Calculated results with some random noise added

- hexagonal La2O3 in P-3m1, interstitial H next to interstitial O: approximate HSE06 binding energy of the complex for H_{i}[+1] + O_{i}[-2] → (H_{i}-O_{i})[-1] (> 0 is attractive) 0.89 eV
- cubic Y2O3 in Ia-3, Ca on Y's site next to Si on Y's site: approximate HSE06 binding energy of the complex for Ca_{Y}[-1] + Si_{Y}[-1] → (Ca_{Y}-Si_{Y})[-2] (> 0 is attractive) -0.25 eV